Surrogate-model predictions

| Crystal | Space group | Case | Functional | Remark | Result |
|---|---|---|---|---|---|
| alpha-quartz SiO2 | P3221 | interstitial F next to interstitial Si | ML-predicted HSE06 | shallow levels aren't counted | thermodynamic charge transition level (-1/-2) from the valence band 7.54 eV |
| wurtzite AlN | - | Sn_Al-V_Al pair | ML-predicted HSE06 | shallow levels aren't counted | +1/0 thermodynamic level (from VBM) 1.35 eV |
| 4H-SiC | - | complex of the carbon vacancy and a Cu_i interstitial | estimated HSE06 | shallow levels aren't counted | position of the +1/0 level above the VBM 1.83 eV |
| zinc-blende InP | - | Ba_In substitution paired with a Ga_P substitution | ML-HSE06 | shallow levels aren't counted | energy of the 0/-1 transition above the valence band top 0.97 eV |
| theta-Al2O3 | - | 1NN complex of Cl at an interstitial site with a single Ni atom replacing Al | estimated HSE06 | shallow levels aren't counted | E(-2/-3) − E_VBM 6.35 eV |
| zinc-blende GaAs | F-43m | 1NN complex of one Li atom in place of a host Ga atom with Mg on the Ga sublattice | estimated HSE06 | shallow levels aren't counted | location of ε(0/-1) above the valence band edge 0.1 eV |
| anatase TiO2 | I41/amd | 1NN complex of Si occupying one O site with one Re atom in place of a host Ti atom | ML-estimated HSE06 | shallow levels aren't counted | location of ε(+8/+7) above the valence band edge 1.76 eV |
| monoclinic ZrO2 | - | Ni at a Zr site beside N replacing an O atom | ML-HSE06 | shallow levels aren't counted | transition level above valence band (+5/+3) 0.56 eV |
| zircon, ZrSiO4 | - | 1NN complex of an extra Be atom between lattice sites with substitutional La on the Zr site | ML-estimated HSE06 | shallow levels aren't counted | (+1/-1) level measured from the valence band maximum 5.26 eV |
| InGaZnO4 | P2/m | As_O-Mg_Zn complex, an ordered alloy | estimated HSE06 | shallow levels aren't counted | transition level above valence band (+1/0) 1.84 eV |
| baddeleyite-type HfO2 | - | Na_Hf-Ta_Hf complex | estimated HSE06 | shallow levels aren't counted | transition level above valence band (+2/+1) 0.43 eV |
| wurtzite ZnO | - | 1NN complex of a vacant Zn site with one C atom in place of a host Zn atom | ML-HSE06 | shallow levels aren't counted | ε(+1/0) − E_V 0.48 eV |